Estimates, from a fitted model

# ML-estimated unit-cell parameter a [angstroms]; ML-estimated Debye temperature Θ_D [K]; ML-estimated formation energy [eV/atom]
barium zirconium oxide (Ba0.18Zr0.82O2) (P4_2/nmc) 5.791 490 -3.72
cerium samarium scandium antimonide (Ce0.5Sm0.5Sc0.88Sb) (I4/mmm) 4.527 238 -1.01
CdAl2Se3.95S0.05 (I-4) 5.756 242 -0.99
Cu0.53Fe0.54Cr1.7425Ga0.3075Se4 (Fd-3m) 10.02 276 -0.64
Zn0.62Fe0.38NiGe (P63/mmc) 4.397 344 -0.26
PrNb4S8 (P63/mmc) 6.84 355 -1.49
lithium niobium tantalum oxide (LiNb0.97Ta0.03O3) (R3c) 5.235 527 -2.79
Ge0.7Ba0.3F2 (Fm-3m) 7.95 231 -2.84
barium tin lead oxide (Ba3Sn2PbO9) (P-3m1) 5.090 451 -2.37
SrAs2F12 (I-42d) 8.27 224 -2.67
aluminum indium nitride (Al0.92In0.08N) (P6_3mc) 3.610 842 -1.50
intermetallic Ti3.4Zr1.6Sn3 (P6_3/mcm) 7.60 319 -0.58
strontium chromium rhodium oxide (Sr2CrRhO6) (R-3) 5.551 396 -2.29
magnesium iron iridium oxide (MgFeIr4O8) (Fd-3m) 8.59 365 -1.23
cesium zinc sulfide (Cs6ZnS4) (P6_3mc) 10.21 136 -1.29
BAsSrSe5 (P3121) 9.08 195 -0.70
Na2ZrTeO6 (R-3) 6.134 569 -2.32
Sm2CN2O2 (P-3m1) 3.818 300 -2.32
SrNbClO2 (I4/mcm) 4.414 346 -2.80
zirconium iridium silicide (Zr3Ir5Si2) (P4/mbm) 7.87 332 -1.00
Ba3GeH12Se2O17 (P6_3/mmc) 7.23 307 -1.57
Mg2Sb (P-62m) 5.161 254 -0.37
intermetallic Mn2InRh (I-4m2) 5.038 298 -0.30
intermetallic Ce2Cd4Ru (P4/nmm) 9.19 190 -0.35